Task: estimate the ML-r2SCAN+rVV10 result for the point defect Va_{Te}^{0} in RaBaTeS [R3m] (in the tellurium-rich limit).
Answer: E_form 4.53 eV

Task: estimate the ML-r2SCAN+rVV10 result for glassy B33H5Nb62 (ρ = 2.543 g/cm³) (remark: a learned potential made the glass).
Answer: formation energy relative to the pure elements -0.08 eV atom⁻¹

Task: estimate the ML-DFT (PBEsol) result for the (10-110) surface of TiCrB4 [R-3m].
Answer: surface energy σ 3.09 J/m^2

Task: estimate the ML-r2SCAN meta-GGA result for the (110) surface plane of MgCaGaO4 [Imma].
Answer: workfunction 5.20 eV

Q: What does ML-DFT (PBEsol) give for MoAu3 [Pmmn]?
A: The elastic shear modulus is 51 GPa.

Task: estimate the ML-r2SCAN+rVV10 result for Fd-3m LuRh2(100) on P63/mmc Al5C3N(0001) (remark: this method failed a lab check).
Answer: interface separation energy 2.05 J/m^2

Q: What does ML-r2SCAN meta-GGA give for a-Al2O3 covered by Tc, with 2 O/nm² at the interface (remark: a learned potential made the glass; this method failed a lab check)?
A: The gate electrode EWF is 4.45 eV.

Task: estimate the ML-r2SCAN+rVV10 result for R-3m Ti5Al2C3(0001) on Fd-3m Si(100) (remark: this method failed a lab check).
Answer: interface separation energy 3.80 J/m^2

Task: estimate the ML-r2SCAN+rVV10 result for C8H18As2O9 [P2/c].
Answer: hole effective mass m_h* 9.2 mₑ

Q: What does ML-r2SCAN meta-GGA give for the point defect Va_{O}^{0} in U4O5 [Cmmm] (in the oxygen-rich limit)?
A: The E_form is 6.38 eV.

Q: What does ML-r2SCAN with HSE06 band edges give for the point defect Va_{S} in CuGaS2 [I-42d] (growth conditions giving the lowest defect formation energy) (remark: further charges may be stable)?
A: The defect formation energy at mid-gap is 1.60 eV.

Q: What does ML-r2SCAN meta-GGA give for the (001) surface plane of Sr2AcTi3N6 [Pmmn]?
A: The workfunction is 2.26 eV.